Within ML-r²SCAN+rVV10, MgGa₂HfN₄ (Cm) is found to have an estimated smallest direct gap of 2.46 eV.